Estimates for ideal, clean interfaces

Q: What does ML-predicted r2SCAN+rVV10 give for an YH2(111)/monoclinic MoO2(10-1) junction?
A: The W_sep is 2.5 J/m².

Q: What does ML-predicted r2SCAN+rVV10 give for a Cr2AlC(0001)/WSi2(101) junction?
A: The W_sep is 4.7 J/m².

Task: estimate the ML-predicted r2SCAN+rVV10 result for a CuAu3(111)/WC(11-20) junction.
Answer: W_sep 3.3 J/m²

Q: What does ML-predicted r2SCAN+rVV10 give for a SnF4(001)/MgAl2C2(0001) junction?
A: The W_sep is 1.2 J/m².

Q: What does ML-predicted r2SCAN+rVV10 give for a TmAu(110)/W5Si3(110) junction?
A: The W_sep is 3.2 J/m².

Task: estimate the ML-predicted r2SCAN+rVV10 result for a MnPd(001)/KTaO3(100) junction (remark: this method failed a lab check: work of separation).
Answer: W_sep 0.7 J/m²

Task: estimate the ML-predicted r2SCAN+rVV10 result for a GdVO4(100)/CaSO4(001) junction.
Answer: W_sep 0.7 J/m²

Task: estimate the ML-predicted r2SCAN+rVV10 result for a Nb6C5(110)/NaN3(01-12) junction (remark: this method failed a lab check: work of separation).
Answer: W_sep 1.1 J/m²